hexagonal CaZrNi$_{2}$As$_{2}$ in No. 194 / ML-r2SCAN / daylight through a 10 nm film: 35.5 %
monoclinic Ba$_{3}$AsP in No. 14 / ML-r²SCAN+rVV10 / mean sound speed: 1.92 km/s